Estimates for ideal, clean interfaces

compound	method	remark	work of separation [J m-2]
Ni(111) on an Al-terminated LiAlO2(101) substrate	ML-estimated r2SCAN+rVV10	this method failed a lab check: a work of adhesion's change between two substrates	1.58
Nb4N5(001) [I4/m]/IrO2(110) [P42/mnm]	ML-estimated r2SCAN+rVV10	-	3.14
MnAs(10-10) [P63/mmc]/Si2N2O(100) [Cmc21]	ML-estimated r2SCAN+rVV10	this method failed a lab check: work of separation	1.93
Nb4O5(101) [P42/nmc]/Ta(100) [Im-3m]	ML-estimated r2SCAN+rVV10	-	3.27